crystal; theory; remark; per-atom formation energy [eV per atom]
amorphous 78.4GeO2-17Ta2O5-4.7MgO (mol%); ML-r²SCAN; a learned potential made the glass; -2.40
amorphous As22Sb8Se70; ML-r2SCAN+D3; a learned potential made the glass; -0.02
amorphous Si11Sb89; ML-r2SCAN+D3; a learned potential made the glass; 0.00
amorphous Ge22Si17Se61; ML-r2SCAN+D3; a learned potential made the glass; -0.28
amorphous Si0.9Al0.1O1.442N0.338; ML-r²SCAN; a learned potential made the glass; -2.50
amorphous Si0.66La0.24Sc0.1O1.331N0.333; ML-r²SCAN; a learned potential made the glass; -2.79
amorphous 51.2MgO-25Al2O3-16.2CaO-7.5SiO2 (mol%); ML-r²SCAN; a learned potential made the glass; -3.03
amorphous Y0.39Te0.37Al0.24O1.421N0.176; ML-r²SCAN; a learned potential made the glass; -2.53
amorphous Si66Sr28Y6 oxide; ML-r²SCAN; a learned potential made the glass; -3.11
amorphous Al0.67Si0.33O1.274N0.261; ML-r²SCAN; a learned potential made the glass; -2.69
amorphous Sr0.52Si0.48O1.132N0.232; ML-r²SCAN; a learned potential made the glass; -2.82
amorphous 56SiO2-19Al2O3-25SrO (mol%); ML-r²SCAN; a learned potential made the glass; -3.11
amorphous Ga8Ge27As13Te14Se38; ML-r2SCAN+D3; a learned potential made the glass; -0.14
amorphous Ge11Si5Sb23Te61; ML-r2SCAN+D3; a learned potential made the glass; 0.02
amorphous Al9As27Sb9Te55; ML-r2SCAN+D3; a learned potential made the glass; -0.01
amorphous 56.1SiO2-23Sc2O3-20.9Al2O3 (mol%); ML-r²SCAN; a learned potential made the glass; -3.21
amorphous Ta0.55Si0.35Ti0.1O1.683N0.395; ML-r²SCAN; a learned potential made the glass; -2.52
amorphous 42Ta2O5-55.1SiO2-2.9Al2O3 (mol%); ML-r²SCAN; a learned potential made the glass; -2.94
amorphous Si0.63Al0.37O1.125N0.46; ML-r²SCAN; a learned potential made the glass; -2.36
amorphous Y52Ga48 oxide; ML-r²SCAN; a learned potential made the glass; -2.97
amorphous Ge4Sb14Te82; ML-r2SCAN+D3; a learned potential made the glass; 0.07
amorphous 52.8Al2O3-37.4SiO2-9.8Y2O3 (mol%); ML-r²SCAN; a learned potential made the glass; -3.16
amorphous Ge11As15Se74; ML-r2SCAN+D3; a learned potential made the glass; -0.05
amorphous Ta25As26Sb49; ML-r2SCAN+D3; a learned potential made the glass; -0.54
amorphous Si0.8La0.12Ti0.08O0.99N0.633; ML-r²SCAN; a learned potential made the glass; -2.24
amorphous 80.6SiO2·14.7MgO·4.7Y2O3; ML-r²SCAN; a learned potential made the glass; -2.99
amorphous Sr46Ga42Si12 oxide; ML-r²SCAN; a learned potential made the glass; -2.79
amorphous As52Sb13Se24Te11; ML-r2SCAN+D3; a learned potential made the glass; 0.05
amorphous 64.9MgO-26.4Al2O3-8.8Ta2O5 (mol%); ML-r²SCAN; a learned potential made the glass; -2.98
amorphous Si0.69Mg0.31O1.208N0.321; ML-r²SCAN; a learned potential made the glass; -2.48
amorphous Ga12Ge10Se78; ML-r2SCAN+D3; a learned potential made the glass; -0.18
amorphous Si89Ti8Sc3 oxide; ML-r²SCAN; a learned potential made the glass; -2.95